Estimated by a model fitted to DFT

With ML-hybrid DFT (HSE06), we obtain for Zr on La's site next to interstitial Cl in hexagonal La2O3 (space group P-3m1) a binding energy of the complex (positive if bound) for neutral defects of 2.85 eV.
With estimated DFT (r2SCAN), we obtain for diffusion of the Fe_{Al}-Vac_{Al} complex in alumina (Al2O3) (space group C2/m) (θ-phase, q = -4) a migration barrier of 2.47 eV.
With surrogate DFT (r2SCAN), we obtain for Si migration by the interstitial mechanism in SnO2 (space group P42/mnm) (rutile, charge +2) a migration barrier of 1.15 eV.
With ML-estimated DFT (r2SCAN), we obtain for La migration by the interstitial mechanism in YOF (space group R-3m) (rhombohedral, charge +3) a migration barrier of 2.45 eV.
With surrogate hybrid DFT (HSE06), we obtain for the H_{i}-Ca_{Si} associate in α-quartz silica (space group P3221) (remark: shallow levels aren't counted) a (-/3-) transition level above the valence band of 7.53 eV.
With estimated hybrid DFT (HSE06), we obtain for the Ni_{i}-F_{i} associate in silicon (Si) a binding energy of the complex (positive if bound) for neutral defects of 0.21 eV.
Calculations on the Mo_{Hf}-La_{Hf} associate in ferroelectric orthorhombic hafnium oxide with surrogate hybrid DFT (HSE06) yield a binding energy of the complex (positive if bound) for La_{Hf}^{0} + Mo_{Hf}^{2+} -> (La_{Hf}–Mo_{Hf})^{2+} of 0.24 eV.
With ML-predicted hybrid DFT (HSE06), we obtain for Ge on Sc's site next to Ta on Sc's site in cubic Sc2O3 (space group Ia-3) (remark: shallow levels aren't counted) a (-/3-) transition level above the valence band of 5.4 eV.
With ML-DFT (r2SCAN), we obtain for diffusion of interstitial Sb in yttrium fluoride (YF3) (space group Pnma) (orthorhombic, q = +3) a migration barrier of 1.54 eV.
Calculations on the N_{i}-Li_{Al} associate in aluminum nitride (AlN) with estimated hybrid DFT (HSE06) (remark: shallow levels aren't counted) yield a (-/2-) double acceptor level above the valence band of 3.77 eV.
Calculations on diffusion of the P_{Ta}-Vac_{Ta} complex in tantalum carbide (TaC) (space group Fm-3m) (rock-salt) with estimated DFT (r2SCAN) yield a migration barrier of 4.69 eV.
With ML-predicted hybrid DFT (HSE06), we obtain for a pair made of substitutional vanadium on the C site and substitutional Be on the Si site in 4H-silicon carbide (space group P63mc) a binding energy of the complex (positive if bound) for Fermi level at the conduction band minimum of 0.81 eV.
Calculations on the H_{i}-F_{Te} associate in cadmium telluride (CdTe) with estimated hybrid DFT (HSE06) yield a binding energy of the complex (positive if bound) for F_{Te}^{+} + H_{i}^{-} -> (F_{Te}–H_{i})^{0} of 1.44 eV.
Calculations on Nb migration by the interstitial mechanism in BN (space group P63/mmc) (hexagonal, charge 0) with estimated DFT (r2SCAN) yield a migration barrier of 0.43 eV.
With ML-hybrid DFT (HSE06), we obtain for the Na_{Zr}-Cd_{Zr} associate in ordered Hf0.5Zr0.5O2 (space group Pc) (modeled as an ordered alloy) a binding energy of the complex (positive if bound) for Cd_{Zr}^{0} + Na_{Zr}^{-} -> (Cd_{Zr}–Na_{Zr})^{-} of 0.97 eV.
With ML-predicted hybrid DFT (HSE06), we obtain for the Co_{i}-Sr_{Be} associate in wurtzite beryllium oxide (space group P63mc) (remark: shallow levels aren't counted) an acceptor ionization energy (0/-) of 7.46 eV.
With ML-estimated hybrid DFT (HSE06), we obtain for the O_{P}-F_{P} associate in indium phosphide (InP) a binding energy of the complex (positive if bound) for F_{P}^{2+} + O_{P}^{+} -> (F_{P}–O_{P})^{3+} of -0.13 eV.
With ML-estimated hybrid DFT (HSE06), we obtain for the H_{i}-Cl_{i} associate in monoclinic zirconia a binding energy of the complex (positive if bound) for Cl_{i}^{-} + H_{i}^{-} -> (Cl_{i}–H_{i})^{2-} of 0.11 eV.
With ML-hybrid DFT (HSE06), we obtain for the Ge_{Si}-Ga_{O} associate in hafnon (hafnium silicate) a binding energy of the complex (positive if bound) for Ga_{O}^{+} + Ge_{Si}^{0} -> (Ga_{O}–Ge_{Si})^{+} of 0.92 eV.
Calculations on the N_{i}-P_{Te} associate in zinc telluride (ZnTe) with estimated hybrid DFT (HSE06) yield a binding energy of the complex (positive if bound) for P_{Te}^{-} + N_{i}^{-} -> (P_{Te}–N_{i})^{2-} of -0.05 eV.
Calculations on the Mn_{Zr}-Hf_{Si} associate in zirconium silicate (ZrSiO4) (space group I41/amd) with estimated hybrid DFT (HSE06) (remark: shallow levels aren't counted) yield a (2+/+) double donor level above the valence band of 0.29 eV.
Calculations on the Ti_{In}-Cd_{In} associate in bixbyite indium oxide with ML-estimated hybrid DFT (HSE06) yield a binding energy of the complex (positive if bound) for neutral defects of 2.43 eV.
With surrogate hybrid DFT (HSE06), we obtain for the Te_{As}-Fe_{Ga} associate in gallium arsenide (GaAs) a binding energy of the complex (positive if bound) for neutral defects of 1.44 eV.
With surrogate hybrid DFT (HSE06), we obtain for the Mn_{i}-Mg_{Al} associate in rhombohedral perovskite lanthanum aluminate a binding energy of the complex (positive if bound) for Fermi level in the middle of the gap of 0.66 eV.